Estimated by a model fitted to DFT

crystal & method & remark & work of separation [J/m²] \\
\hline
lanthanum dihydride (110) (Fm3̄m)/tantalum dioxide (100) (P4₂/mnm) junction & ML-estimated r2SCAN+rVV10 & - & 1.33 \\
Sb₂Te(0001) (P3̄m1)/cesium tellurium bromide (111) (Fm3̄m) junction & ML-estimated r2SCAN+rVV10 & this method failed a lab check: work of separation & 0.22 \\
YMg(100) (Pm3̄m)/TbHg(100) (Pm3̄m) junction & ML-estimated r2SCAN+rVV10 & - & 2.74 \\
Fm-3m Ag(110) on Pm-3m TmAu(111) & ML-estimated r2SCAN+rVV10 & - & 2.33 \\